Crystal & Functional & Hole barrier from PtAs2 into LiAlSi [eV] \\
\hline
Pa-3 PtAs2(100) on F-43m LiAlSi(110) & ML-r2SCAN+rVV10 with HSE06 band edges & -0.30 \\